Ga1 Mo3 Te3 in Pccm, No. 49
functional: ML-r2SCAN+rVV10
B_0: 35.5 GPa